Approximate values: calculated results with some random noise added.

Note that the approximate r2SCAN (VASP, on a learned potential's structure, coarse mesh) mean segregation energy ΔE_seg per point defect for a (10-14) grain boundary in Ru with C in hole 1 and O in hole 2 and C in hole 3 is -1.8 eV.
Our approximate DFT-r2SCAN estimate of the activation energy of the diffusion coefficient for vacancy-assisted diffusion of substitutional Si on Al sites in fcc Al is about 2.01 eV.
The approximate DFT-r2SCAN number for the impurity energy at the interface relative to the Ge interior of phosphorus replacing germanium or silicon at the interface between the Ge layer and the Si₀.₂₅Ge₀.₇₅(001) substrate (incorporated dose: 0.79x10^14 at/cm2) (remark: the alloy is an ordered stand-in) is about -0.05 eV.
Approximate r2SCAN+rVV10 predicts the ideal work of separation for monoclinic BiO₂(100) with a tetragonal CuAlS₂(101) overlayer to be about 1.25 J/m².
For O vacancy in HfZrO4 (Pc, an ordered alloy), the (0/-1) acceptor level above the valence band at the approximate PBE0 level of theory is 5.81 eV.
